Estimates, from a fitted model

Table. ML-estimated shear modulus [GPa].
Sn3Al6La10, 29.5
Eu0.03Pr0.97B5.87, 107
Mn2.43Fe0.47Ca0.12Al1.8612In0.1188Si3O12, 94
Ni4Sb2.1Sn9.9, 37.9
Sn0.8Pb0.2, 15.5
VTiSn, 56
TaFeSi0.9Ge0.1, 115
Ba2YNi3O7, 60